These calculated values have been blurred a little, so none is exact

{"compound": "α-Al2O3", "system": "substitutional hafnium on the aluminum sublattice paired with substitutional hafnium on the aluminum sublattice", "method": "approximate HSE06", "pair binding energy at total charge -1 [eV]": 1.89}